Machine-learning estimates for real and hypothetical materials (not first-principles results)

Calculations on the (11-20) surface plane of HgGa4P4S in #160 (from the bulk band edges) with ML-HSE yield an electron affinity of 3.68 eV.

Calculations on NaUI6 in #5 with ML-r2SCAN+U shifted to the HSE06 gap yield a birefringence at 589 nm of 0.117.